Estimates, from a fitted model

Columns: ML-estimated volume per atom V₀ [Å³]; ML-estimated temperature of fusion [kelvins]; ML-estimated Young's modulus [gigapascals]; ML-estimated compression modulus [GPa]; ML-estimated Debye temperature θ_D [kelvins]
RbNa6B2O6F 13.1, 1200, 59, 49.5, 409
Nb$_{2}$Ru$_{3}$Ge$_{2}$ (space group R3m) 15.4, 2000, 263, 217, 400
Co$_{2}$Ni$_{2}$H$_{2}$OF$_{10}$ 10.7, 890, 80, 55, 395
Ba$_{5}$Nb$_{2}$Cl$_{2}$O$_{9}$ 20, 1900, 65, 55, 259
Sr$_{2}$CoPd$_{2}$S$_{2}$O$_{2}$ 16.2, 1400, 100, 82, 253
BePt 11.3, 2100, 227, 229, 356
BaTi$_{2}$O$_{2}$(PO$_{4}$)$_{2}$ 13.1, 1500, 138, 75, 497
NaSiPS$_{4}$ 23, 810, 27.6, 20.0, 250
NaZnGeHO$_{4}$ 12.5, 1100, 61, 60, 358
Te3Sb2SeO2F12 17.2, 610, 28.6, 21.0, 195
C$_{13}$H$_{20}$Cl$_{2}$O$_{5}$ 9.2, 350, 19.6, 13.9, 335
CsKNiS4N4 23, 630, 22.0, 15.9, 194
SrCaAg2Sb2 26, 1300, 68, 46.7, 223
Zn$_{3}$As$_{4}$H$_{12}$I$_{2}$O$_{16}$ (space group P2$_{1}$/c) 12.6, 690, 38.4, 30.7, 278
Ir$_{3}$NbO$_{12}$Sr$_{4}$ 12.8, 1800, 136, 164, 345
ScRb$_{13}$Ge$_{3}$S$_{16}$ 31, 1100, 22.3, 20.3, 186
Cd$_{2}$BN$_{2}$Cl (space group Pbca) 15.9, 1200, 65, 71, 263
CaCu$_{3}$Os$_{4}$O$_{12}$ 10.5, 1600, 204, 235, 443
BiH$_{7}$C$_{6}$NCl$_{4}$ 14.8, 500, 14.6, 11.5, 191